Estimates for ideal, clean interfaces

| crystal | functional | remark | work of separation [J/m2] |
|---|---|---|---|
| cubic Nb3Pt(100)/cubic ScAl3(100) interface | ML-estimated r2SCAN+rVV10 | - | 3.8 |
| tetragonal FeNi(100)/monoclinic NbSb2(10-1) interface | ML-estimated r2SCAN+rVV10 | - | 2.4 |
| fcc Cu(110)/trirutile Bi2MgO6(101) interface | ML-estimated r2SCAN+rVV10 | this method failed a lab check: work of separation | 3.2 |
| D0a TaNi3(010)/hexagonal Pd2Si(10-10) interface | ML-estimated r2SCAN+rVV10 | - | 4.1 |
| AgMg(110) on LiTaO3(10−10) (lithium niobate structure) | ML-estimated r2SCAN+rVV10 | this method failed a lab check: a work of adhesion's change between two substrates | 0.9 |
| CaCu5-type YCo5(11-21)/cubic ScNiSb(110) interface | ML-estimated r2SCAN+rVV10 | this method failed a lab check: work of separation | 2.9 |
| tetragonal Mo3B2(100)/cubic RhSi(110) interface | ML-estimated r2SCAN+rVV10 | - | 4.3 |
| Pnnm CuSe2(010) on Pmc21 AlGaN2(110) [wurtzite (10-10)] | ML-estimated r2SCAN+rVV10 | this method failed a lab check: work of separation | 1.2 |